Machine-learning estimates for known or invented materials.

With ML-r2SCAN+rVV10, we obtain for Ga0.41In0.39Zr0.2O1.6 glass (remark: a learned potential made the glass) a Young's modulus of 115 GPa.
Calculations on P-3m1 SiTe2(0001) on P3121 Te(10-10) with ML-r2SCAN+rVV10 with HSE06 band edges (remark: this method failed a lab check) yield an electron barrier of 0.48 eV.
With ML-r2SCAN+rVV10, we obtain for amorphous Si42K30Na17Nb11 oxide (remark: a learned potential made the glass) a formation energy of -2.72 eV/atom.
Calculations on non-crystalline Co74Fe11P15 with ML-r²SCAN (remark: a learned potential made the glass) yield a formation energy of -0.06 eV/atom.
With ML-r2SCAN+rVV10 with HSE06 band edges, we obtain for Ba vacancy in Ba2ThTe3P3 in Cmm2 (in the growth that favours it most) (remark: further charges may be stable) a formation energy with Fermi level in mid gap of 1.58 eV.
Calculations on Mg6NiCoO8 in P4/mmm with ML-r²SCAN yield a mean electron mass of 18.3 electron masses.
Calculations on SiBOxNy glass (Si:B = 93:7, O:N = 89:11) with ML-r2SCAN+rVV10 (remark: a learned potential made the glass) yield a formation energy of -2.68 eV/atom.
With ML-r²SCAN, we obtain for BS in R-3, #148 (remark: without LO-TO splitting) a top optical phonon of 1007 cm⁻¹.
With ML-r²SCAN, we obtain for amorphous Si54B33Al13 oxynitride with 23% N (remark: a learned potential made the glass) a static dielectric constant of 4.77.
Calculations on amorphous Hf81As19 oxide with ML-r²SCAN (remark: a learned potential made the glass) yield a static dielectric constant of 16.9.
Calculations on Sc21TeAs9Se2 in I4/mmm, #139 with ML-r²SCAN yield a bulk modulus of 87 GPa.
Calculations on the WMoO6 (0 0 1) surface in P21/c, #14 with ML-r2SCAN+U yield an ionization potential of 8.15 eV.
With ML-PBEsol, we obtain for CsRbSe in P-62m, #189 a bulk modulus of 15.7 GPa.
With ML-r2SCAN+rVV10, we obtain for the Si2Se2O (1 5 0) surface in Cmc21, #36 a surface energy of 0.46 J/m².
Calculations on Nb3S4 in R-3, #148 with ML-r²SCAN yield a mean linear thermal expansion at 300 K of 8.4 ppm/K.
With ML-HSE06 + spin-orbit coupling, we obtain for the junction between InAs0.875Sb0.125 and AlP, strained to GaAs (001) (remark: this method failed a lab check) a hole barrier from the first layer into the second of 1.42 eV.